# Predictions of a model fitted to DFT for possibly hypothetical materials (not simulated directly)

## ordered Mg<sub>0.75</sub>Hg<sub>0.25</sub>S (#215), Ce in an interstitial position (Ce<sub>i</sub>), in the growth that favours it most
ML-r²SCAN with HSE06 band edges results
remark: further charges may be stable
defect formation enthalpy with the Fermi energy at midgap: 3.04 eV

## Cd2TeSe (P-4m2), S on Se's site
an ML model of the study of a defect (r²SCAN+rVV10, against HSE06's band edges) results
remark: further charges may be stable
mid-gap defect formation energy in the most favourable chemical-potential limit: 0.06 eV

## BiHP<sub>4</sub>O<sub>12</sub> (#2), H-site vacancy (V<sub>H</sub>), in the growth that favours it most
ML-r²SCAN with HSE06 band edges results
remark: further charges may be stable
defect formation enthalpy with the Fermi energy at midgap: -0.41 eV

## SiO<sub>2</sub> (#122), H in an interstitial position (H<sub>i</sub>), in the growth that favours it most
ML-r²SCAN with HSE06 band edges results
remark: further charges may be stable
defect formation enthalpy with the Fermi energy at midgap: 1.91 eV